Crystal & Functional & Remark & Formation energy [eV/atom] \\
\hline
a-Si₀.₇₉Sc₀.₂₁OxNy (N/(N+O) = 0.05) & ML-DFT (r2SCAN) & a learned potential made the glass & -2.93 \\
a-Ge₃₉Sb₁₁Se₂₈Te₂₂ & ML-r2SCAN+D3 & a learned potential made the glass & -0.03 \\
a-Si₀.₇₅Ta₀.₂₅OxNy (N/(N+O) = 0.06) & ML-DFT (r2SCAN) & a learned potential made the glass & -2.77 \\
a-Si₀.₆₆Mg₀.₁₈Y₀.₁₆OxNy (N/(N+O) = 0.13) & ML-DFT (r2SCAN) & a learned potential made the glass & -2.79 \\
a-Si₀.₃₉Al₀.₃₄La₀.₂₇OxNy (N/(N+O) = 0.2) & ML-DFT (r2SCAN) & a learned potential made the glass & -2.82 \\
a-S₂₃Se₆₂Si₁₅ & ML-r2SCAN+D3 & a learned potential made the glass & -0.16 \\
a-Si₀.₇₅Y₀.₂₅O₁.₈₇₅ & ML-DFT (r2SCAN) & a learned potential made the glass & -3.12 \\
a-Si₀.₅₃Y₀.₄La₀.₀₇O₁.₇₆₅ & ML-DFT (r2SCAN) & a learned potential made the glass & -3.35 \\
amorphous Si57Sr43 oxynitride with 34% N & ML-DFT (r2SCAN) & a learned potential made the glass & -2.46 \\
a-Si₀.₇₉Al₀.₁₅Ti₀.₀₆O₁.₉₂₅ & ML-DFT (r2SCAN) & a learned potential made the glass & -2.94 \\
a-Ga₅₀Ge₂₄Si₂₆ & ML-r2SCAN+D3 & a learned potential made the glass & -0.38 \\
a-Si₀.₇Sc₀.₂₅Ti₀.₀₅O₁.₈₇₅ & ML-DFT (r2SCAN) & a learned potential made the glass & -3.09 \\
a-Ge₁₃Te₈₇ & ML-r2SCAN+D3 & a learned potential made the glass & 0.10 \\
amorphous Al91La9 oxynitride with 37% N & ML-DFT (r2SCAN) & a learned potential made the glass & -2.43 \\
a-Si₀.₆₇Al₀.₃₃OxNy (N/(N+O) = 0.17) & ML-DFT (r2SCAN) & a learned potential made the glass & -2.59 \\
a-Sb₅Se₁₅Si₇Te₇₃ & ML-r2SCAN+D3 & a learned potential made the glass & 0.04 \\
a-Ga₁₅Ge₁₃S₁₉Si₂₇Te₂₆ & ML-r2SCAN+D3 & a learned potential made the glass & -0.17 \\
amorphous Ta56As27Y17 oxynitride with 40% N & ML-DFT (r2SCAN) & a learned potential made the glass & -2.03 \\
a-Si₀.₈₂Sc₀.₁₈OxNy (N/(N+O) = 0.27) & ML-DFT (r2SCAN) & a learned potential made the glass & -2.46 \\
amorphous Y82Si18 oxide & ML-DFT (r2SCAN) & a learned potential made the glass & -3.47 \\
a-Si₀.₆₄La₀.₃₃Sr₀.₀₃OxNy (N/(N+O) = 0.31) & ML-DFT (r2SCAN) & a learned potential made the glass & -2.60 \\
a-Mg₀.₇₇Te₀.₁₈Ti₀.₀₅O₁.₂₃ & ML-DFT (r2SCAN) & a learned potential made the glass & -2.56 \\
a-Ge₁₀S₅₉Sb₅Si₂₆ & ML-r2SCAN+D3 & a learned potential made the glass & -0.46 \\
a-As₂₀Ga₇S₇₃ & ML-r2SCAN+D3 & a learned potential made the glass & -0.09 \\